Estimates, from a fitted model

# ML-estimated band gap [eV]; ML-estimated bulk modulus [GPa]; ML-estimated dielectric constant; ML-estimated Debye temperature [K]; ML-estimated formation enthalpy [eV/atom]
Cd0.63Zn0.37S: 2.76 66 8.7 253 -0.9
K3GaO3: 4.02 45.9 8.4 311 -1.9
Na3MnCd2O6: 2.05 102 13.1 407 -1.7
CsAsPbS4: 2.04 15.9 15.5 148 -0.59
K0.65In0.0922Ga0.5228Ge0.375S2: 3.08 22.7 8.2 231 -1.0
BaSb6O16: 3.52 122 13.6 389 -1.8
Ag0.5Ge0.11Si0.89Pb1.75Se4: 1.43 33.9 36.9 160 -0.47
K2TiPb2O4: 2.32 45.1 18.0 226 -1.9
Cd0.95Co0.05O: 2.44 146 18.5 333 -1.3
GdCd4La3O10: 3.50 122 22.0 339 -2.7
KEuGeS3.8Se0.2: 1.70 28.6 10.0 208 -1.4
MnSnN2: 1.32 155 21.1 476 -0.25
Na3Nd6PtS19Ta3: 1.37 61 22.3 258 -1.7
Ba6Ga3Bi3Sb4Se21: 1.31 32.7 25.0 182 -1.0
Na3.4K0.6H6S4: 4.41 14.3 6.7 264 -0.69
K7Ca3Zn2I9Br8: 4.66 15.2 6.8 140 -1.8
Na1.225InAg0.525Sb5.75Se11: 1.00 36.1 64 179 -0.38
As2Pd3S8: 1.85 18.3 9.1 186 -0.27
Pr2CdS4: 2.31 70 15.6 245 -1.9
K2Pd3S4: 1.61 25.8 10.9 183 -0.78
N0.9Cd0.1H6PO4: 6.13 23.4 5.3 370 -1.3
Ag4SbTePO9: 2.64 64 11.9 241 -1.2
RbLuSe1.6Te0.4: 2.75 39.1 11.1 202 -1.8
CsAsS2: 2.63 12.9 9.8 141 -0.77